ML estimates:

Compound, Space group, Theory, Interband contribution to ε2 at 1 eV
AuGa₂Sb₂, #129, ML-r2SCAN, 60
Mg6Pd5Cu, Immm, ML-r2SCAN, 9
CdGa₂PdSr, #119, ML-r2SCAN, 21
Ba₁₀Bi₄O₃, #139, ML-r2SCAN+rVV10, 3.6